README: all listed values are machine-learned estimates of what the stated method would give and should not be cited as calculations or measurements. Some random noise has been added.

If estimated HSE06 is used for La on Zn's site next to interstitial Sc in zinc-blende ZnSe (F-43m), the resulting binding energy E_b (neutral defects, positive means attraction) is 0.3 eV.
With the estimated HSE06 functional, the pairing energy (neutral pair from neutral constituents, energy cost of separating the pair) for a vacancy of O next to interstitial F in Cu2O (Pn-3m) works out to about 1.61 eV.
The table lists the estimated HSE06 binding energy E_b for neutral pair from neutral constituents (positive = bound) for Cu_i–Re_Sr in antiferrodistortive STO as about 2.4 eV.
As for In on Ge's site next to interstitial Pt in diamond-cubic Ge (Fd-3m), the complex binding energy for neutral pair from neutral constituents (positive means attraction) with estimated HSE06 comes out at 0.82 eV.
Q: What is the estimated HSE06 binding energy (positive if they attract) (between neutral defects) for the silver-scandium pair (AgSi–ScSi) in zinc-blende GeSi (#216, compositionally ordered alloy)? A: 1.0 eV.
This section concerns Ru at an interstitial site at the interface of SiGe(110) with an overlayer of ErZn12 (remark: an idealized interface), whose segregation energy (negative when the best interface site is more stable than a site inside the semiconductor) in estimated r²SCAN is -2.18 eV.
Entry for a single W interstitial attached to a vacancy with one B on neighbouring lattice sites in Si-I: estimated HSE06 interstitial trapping energy (energy before capture minus energy after, neutral charge states throughout) = about 4.18 eV.
For reference, the estimated HSE06 binding energy Eb (positive = bound) for neutral defects for the Be_Ge–Sr_Si complex in zinc blende Si0.5Ge0.5 (ordered alloy) is 1.7 eV.
As for a substitutional Be atom at the Si(100) face beneath a layer of V3Ge (remark: an idealized interface), the interfacial segregation energy with estimated r²SCAN comes out at about -2.3 eV.
Based on estimated HSE06, the neutral binding energy (referenced to the two isolated neutral defects, positive if pairing is favoured) for 1L-MoS2 containing substitutional Cr on the Mo site and the Ag adatom as nearest neighbours is estimated at 1.7 eV.
The estimated r²SCAN number for the interfacial work of separation (both surfaces relaxed, impurity retained by the one that binds it more strongly) of the Os(0001)/TaN(10-11) (ε-TaN structure) stack with 5.4e14 atoms/cm² of F between the layers (remark: not checked against measurements) is about 0.9 J/m².
Here the association energy (positive = bound) for neutral pair from neutral constituents for Bi on Ge's site next to interstitial Zr in zinc-blende SiGe (F-43m, an ordered alloy) is given by estimated HSE06 as about 0.4 eV.
Within the estimated HSE06 approximation, the Eb for neutral pair from neutral constituents (> 0 is attractive) for H on Ge's site next to interstitial C in zinc-blende SiGe (F-43m, an ordered alloy) takes the value 3.5 eV.
Evaluating the binding energy (positive if they attract) (between neutral defects) for Li in an interstitial position next to a Sn dopant on a Si site in zinc-blende Si0.5Ge0.5 (ordered alloy phase) with estimated HSE06 gives about 0.6 eV.
The estimated r²SCAN value of the segregation energy (minimum dopant energy over interface sites minus its energy within the semiconductor) for the H interstitial at the interface of Pt on Si(111) (remark: an idealized interface) is -1.66 eV.
